Output of a DFT surrogate for possibly hypothetical materials (not calculations).

* Ta3Ti4N8 [P-1, no. 2]: ML-r²SCAN interband imaginary permittivity ε″ at 0.5 eV 85
* Hf2Ge4B3Os7 [F-43m, no. 216]: ML-r²SCAN interband imaginary permittivity ε″ at 0.5 eV 25.8